# Predictions of a model fitted to DFT for known or invented materials

bilayer Th3Te2 was studied in ML-r²SCAN+rVV10 (remark: this method failed a lab check), where its work of adhesion equals 0.413 J/m^2.

BL AcTe2Se was studied in ML-r²SCAN+rVV10 (remark: this method failed a lab check), where its work of adhesion equals 0.361 J/m^2.

bilayer Mg3In2S6 was studied in ML-r²SCAN+rVV10 (remark: this method failed a lab check), where its work of adhesion equals 0.342 J/m^2.

Within ML-r²SCAN+rVV10, BL Sr2CuO2Br2 (remark: this method failed a lab check) is found to have a work of adhesion of 0.297 J/m^2.

Within ML-r²SCAN+rVV10, BL WFeBr5 (remark: this method failed a lab check) is found to have a work of adhesion of 0.217 J/m^2.

BL BiCl3 was studied in ML-r²SCAN+rVV10 (remark: this method failed a lab check), where its work of adhesion equals 0.192 J/m^2.

Within ML-r²SCAN+rVV10, BL LaS3 (remark: this method failed a lab check) is found to have a work of adhesion of 0.303 J/m^2.